Please note that all values here are machine-learned estimates of the indicated method's results, not actual calculations or measurements. Some random noise has been added.

Note that the ML-HSE06 binding energy (positive if they attract) (between neutral defects) for the Hf_Si-Zn_i complex in zinc-blende Si0.5Ge0.5 (F-43m, compositionally ordered alloy) is about 2.6 eV.
The binding energy (positive if they attract) (between neutral defects) for S$_{\mathrm{Si}}$–Pt$_{\mathrm{i}}$ in Si (silicon), according to ML-HSE06, is 1.4 eV.
For the capture energy (drop in energy on adding one neutral interstitial to the neutral cluster) for one Ru atom in an interstitial position attached to a vacant site bordered by two Zn in substitutional positions in diamond cubic Si (Fd-3m), the ML-HSE06 value is about 2.4 eV.
The binding energy Eb (positive means attraction) for neutral pair from neutral constituents obtained with ML-HSE06 for a complex of Hf at an interstitial site and Ti at an interstitial site in silicon-I is about 1.3 eV.
The ML-HSE06 result for the E_bind (neutral defects, positive means attraction) of a substitutional tellurium dopant complexed with a gold interstitial defect (Te_Ge–Au_i) in diamond-cubic Ge is about 0.68 eV.
In this work, the association energy (positive = bound) for neutral defects for Pt on Ge's site next to interstitial Sc in zinc-blende SiGe (F-43m, an ordered alloy) at the ML-HSE06 level is 1.8 eV.
Entry for Hf on Ge's site next to interstitial Ag in zinc-blende SiGe (F-43m, an ordered alloy): ML-HSE06 binding energy of the complex (neutral defects, positive means attraction) = 2.4 eV.
Applied to a Li substitutional on Si adjacent to an As substitutional on Si in zinc-blende Si₀.₅Ge₀.₅ (F4̄3m, cubic, ordered mixed crystal), ML-HSE06 gives the complex binding energy (energy released on pairing) for neutral defects as 1.4 eV.
